Calculated results with some random noise added

## bixbyite scandium oxide, Ca–vacancy pair moving on the Sc sublattice, net charge -4
approximate r2SCAN results
remark: The guest and the vacancy have formal charges of one sign, so they may repel, and be kept together only by the definition
migration barrier (in all three dimensions): 2.49 eV

## cuprite cuprous oxide, pair made of an O-site vacancy and a Zn atom occupying a Cu lattice site (V_O–Zn_Cu)
approximate HSE06 results
binding energy (positive if they attract) (Zn_Cu(+1) + v_O(0) → Zn_Cu–v_O(+1)): 0.05 eV